Values estimated by a neural network for possibly hypothetical materials.

Q: What does ML-r²SCAN+rVV10 give for amorphous zinc tellurium oxide (Te/(Zn+Te) = 0.28) (remark: a learned potential made the glass)?
A: The formation energy is -1.47 eV atom⁻¹.